Estimates from a network trained on simulations for real and hypothetical materials.

the BaHf<sub>x</sub>Ge<sub>1−x</sub>O<sub>3</sub> (x = 0.75)–NaSbO<sub>3</sub> heterointerface on BaSnO<sub>3</sub>(001) was studied in an ML model of a dielectric-dependent hybrid with spin–orbit coupling (remark: this method failed a lab check), where its valence band offset (first layer relative to the second layer) equals 0.1 eV.

NaSbO3/Ba0.5Sr0.5TiO3 on PrScO3(001) was studied in an ML model of a dielectric-dependent hybrid with spin–orbit coupling (remark: this method failed a lab check), where its valence band offset (first layer relative to the second layer) equals -0.8 eV.

the β-Ga<sub>2</sub>O<sub>3</sub>–β-Al<sub>1.25</sub>In<sub>0.5</sub>Ga<sub>0.25</sub>O<sub>3</sub> heterointerface on β-AlGaO<sub>3</sub>(−201) was studied in an ML model of a dielectric-dependent hybrid with spin–orbit coupling (remark: this method failed a lab check), where its valence band offset (first layer relative to the second layer) equals -0.2 eV.

Within an ML model of a dielectric-dependent hybrid with spin–orbit coupling, the Ca<sub>x</sub>Pb<sub>1−x</sub>TiO<sub>3</sub> (x = 0.5)–KTa<sub>x</sub>Nb<sub>1−x</sub>O<sub>3</sub> (x = 0.25) heterointerface on LSAT(001) (remark: this method failed a lab check) is found to have a valence band offset (first layer relative to the second layer) of 1.5 eV.

Within an ML model of a dielectric-dependent hybrid with spin–orbit coupling, the Ba<sub>0.5</sub>Pb<sub>0.5</sub>Hf<sub>0.75</sub>Sn<sub>0.25</sub>O<sub>3</sub>–Sr<sub>x</sub>Ca<sub>1−x</sub>ZrO<sub>3</sub> (x = 0.5) heterointerface on LaScO<sub>3</sub>(001) (remark: this method failed a lab check) is found to have a valence band offset (first layer relative to the second layer) of 0.8 eV.

K0.5Na0.5TaO3/SrTiO3 on NdGaO3(001) was studied in an ML model of a dielectric-dependent hybrid with spin–orbit coupling (remark: this method failed a lab check), where its valence band offset (first layer relative to the second layer) equals -0.5 eV.

the BaTiO<sub>3</sub>–CaZr<sub>x</sub>Ti<sub>1−x</sub>O<sub>3</sub> (x = 0.75) heterointerface on PbHfO<sub>3</sub>(001) was studied in an ML model of a dielectric-dependent hybrid with spin–orbit coupling (remark: this method failed a lab check), where its valence band offset (first layer relative to the second layer) equals 0.7 eV.

Within an ML model of a dielectric-dependent hybrid with spin–orbit coupling, the K<sub>0.5</sub>Ag<sub>0.5</sub>Nb<sub>0.75</sub>Sb<sub>0.25</sub>O<sub>3</sub>–K<sub>x</sub>Ag<sub>1−x</sub>NbO<sub>3</sub> (x = 0.5) heterointerface on PbSn<sub>0.75</sub>Ti<sub>0.25</sub>O<sub>3</sub>(001) (remark: this method failed a lab check) is found to have a valence band offset (first layer relative to the second layer) of -0.2 eV.

Within an ML model of a dielectric-dependent hybrid with spin–orbit coupling, the β-AlGaO<sub>3</sub>–β-(Al<sub>x</sub>In<sub>1−x</sub>)<sub>2</sub>O<sub>3</sub> (x = 0.75) heterointerface on β-Al<sub>1.25</sub>Ga<sub>0.75</sub>O<sub>3</sub>(010) (remark: this method failed a lab check) is found to have a valence band offset (first layer relative to the second layer) of 0.2 eV.

Within an ML model of a dielectric-dependent hybrid with spin–orbit coupling, the β-(Al<sub>x</sub>Ga<sub>1−x</sub>)<sub>2</sub>O<sub>3</sub> (x = 0.125)–β-Al<sub>x</sub>In<sub>1−x</sub>ScO<sub>3</sub> (x = 0.75) heterointerface on β-Al<sub>1.5</sub>In<sub>0.25</sub>Ga<sub>0.25</sub>O<sub>3</sub>(010) (remark: this method failed a lab check) is found to have a valence band offset (first layer relative to the second layer) of 0.0 eV.

Within an ML model of a dielectric-dependent hybrid with spin–orbit coupling, the β-Al<sub>1.5</sub>In<sub>0.25</sub>Ga<sub>0.25</sub>O<sub>3</sub>–β-Al<sub>1.25</sub>In<sub>0.25</sub>Ga<sub>0.5</sub>O<sub>3</sub> heterointerface on β-AlIn<sub>0.5</sub>Ga<sub>0.5</sub>O<sub>3</sub>(001) (remark: this method failed a lab check) is found to have a valence band offset (first layer relative to the second layer) of -0.1 eV.

Within an ML model of a dielectric-dependent hybrid with spin–orbit coupling, the PbHf<sub>x</sub>Sn<sub>1−x</sub>O<sub>3</sub> (x = 0.75)–KTaO<sub>3</sub> heterointerface on NdScO<sub>3</sub>(001) (remark: this method failed a lab check) is found to have a valence band offset (first layer relative to the second layer) of 0.8 eV.

the LaAl<sub>x</sub>Sc<sub>1−x</sub>O<sub>3</sub> (x = 0.25)–KTaO<sub>3</sub> heterointerface on LaInO<sub>3</sub>(001) was studied in an ML model of a dielectric-dependent hybrid with spin–orbit coupling (remark: this method failed a lab check), where its valence band offset (first layer relative to the second layer) equals -0.1 eV.

Within an ML model of a dielectric-dependent hybrid with spin–orbit coupling, the KNbO<sub>3</sub>–BaZrO<sub>3</sub> heterointerface on KNbO<sub>3</sub>(001) (remark: this method failed a lab check) is found to have a valence band offset (first layer relative to the second layer) of 0.3 eV.

Within an ML model of a dielectric-dependent hybrid with spin–orbit coupling, the CaSnO<sub>3</sub>–K<sub>x</sub>Na<sub>1−x</sub>TaO<sub>3</sub> (x = 0.5) heterointerface on SrTiO<sub>3</sub>(001) (remark: this method failed a lab check) is found to have a valence band offset (first layer relative to the second layer) of -0.5 eV.

the PbTiO<sub>3</sub>–LaScO<sub>3</sub> heterointerface on PbTiO<sub>3</sub>(001) was studied in an ML model of a dielectric-dependent hybrid with spin–orbit coupling (remark: this method failed a lab check), where its valence band offset (first layer relative to the second layer) equals 1.0 eV.

the LaScO<sub>3</sub>–YLuO<sub>3</sub> heterointerface on LaScO<sub>3</sub>(001) was studied in an ML model of a dielectric-dependent hybrid with spin–orbit coupling (remark: this method failed a lab check), where its valence band offset (first layer relative to the second layer) equals -0.4 eV.

PbSnO3/NaTaO3 on K0.5Ag0.5TaO3(001) was studied in an ML model of a dielectric-dependent hybrid with spin–orbit coupling (remark: this method failed a lab check), where its valence band offset (first layer relative to the second layer) equals 0.6 eV.

the β-(Al<sub>x</sub>Ga<sub>1−x</sub>)<sub>2</sub>O<sub>3</sub> (x = 0.25)–β-Al<sub>0.5</sub>In<sub>0.25</sub>Ga<sub>1.25</sub>O<sub>3</sub> heterointerface on β-Al<sub>0.5</sub>In<sub>0.25</sub>Ga<sub>1.25</sub>O<sub>3</sub>(001) was studied in an ML model of a dielectric-dependent hybrid with spin–orbit coupling (remark: this method failed a lab check), where its valence band offset (first layer relative to the second layer) equals 0.0 eV.

Within an ML model of a dielectric-dependent hybrid with spin–orbit coupling, the KNbO<sub>3</sub>–SrHfO<sub>3</sub> heterointerface on PbSnO<sub>3</sub>(001) (remark: this method failed a lab check) is found to have a valence band offset (first layer relative to the second layer) of 0.7 eV.

the β-Al<sub>x</sub>In<sub>1−x</sub>GaO<sub>3</sub> (x = 0.5)–β-Al<sub>0.5</sub>In<sub>0.25</sub>Ga<sub>1.25</sub>O<sub>3</sub> heterointerface on β-Al<sub>0.75</sub>Ga<sub>1.25</sub>O<sub>3</sub>(−201) was studied in an ML model of a dielectric-dependent hybrid with spin–orbit coupling (remark: this method failed a lab check), where its valence band offset (first layer relative to the second layer) equals 0.3 eV.

the β-Al<sub>1.5</sub>In<sub>0.25</sub>Ga<sub>0.25</sub>O<sub>3</sub>–β-AlGaO<sub>3</sub> heterointerface on β-Al<sub>1.25</sub>In<sub>0.5</sub>Ga<sub>0.25</sub>O<sub>3</sub>(010) was studied in an ML model of a dielectric-dependent hybrid with spin–orbit coupling (remark: this method failed a lab check), where its valence band offset (first layer relative to the second layer) equals -0.2 eV.

the β-(Al<sub>x</sub>Ga<sub>1−x</sub>)<sub>2</sub>O<sub>3</sub> (x = 0.125)–β-Al<sub>x</sub>In<sub>1−x</sub>GaO<sub>3</sub> (x = 0.5) heterointerface on β-In<sub>0.5</sub>Ga<sub>1.5</sub>O<sub>3</sub>(−201) was studied in an ML model of a dielectric-dependent hybrid with spin–orbit coupling (remark: this method failed a lab check), where its valence band offset (first layer relative to the second layer) equals -0.2 eV.

Within an ML model of a dielectric-dependent hybrid with spin–orbit coupling, the AgTaO<sub>3</sub>–SrTiO<sub>3</sub> heterointerface on K<sub>0.5</sub>Na<sub>0.5</sub>Ta<sub>0.5</sub>Nb<sub>0.5</sub>O<sub>3</sub>(001) (remark: this method failed a lab check) is found to have a valence band offset (first layer relative to the second layer) of 0.3 eV.